Machine-learning estimates, not calculations

At the ML-predicted HSE06 level, Hf on the O site next to Sn at a Hf site in monoclinic HfO2 shows an energy gain upon Hf_O(+6) + Sn_Hf(0) → Hf_O–Sn_Hf(+6) of 0.48 eV.
According to ML-estimated HSE06, the Mg_C-Mn_C pair in 4H-SiC (P63mc) has a complex binding energy, Mg_C(+1) + Mn_C(+1) → Mg_C–Mn_C(+2) of 1.28 eV.
According to ML-HSE06, Be in place of one Al atom next to a La atom occupying an Al site in alpha-Al2O3 (R-3c) has a binding energy of the pair in charge state -1 of 0.38 eV.